Surrogate-model predictions

- cubic NiAl(110)/A15 Nb$_3$Au(100): ML-r²SCAN+rVV10 work of separation 3.57 J/m²
- cubic Ca$_3$BiN(100)/cubic BaZrO$_3$(100): ML-r²SCAN+rVV10 work of separation 1.87 J/m²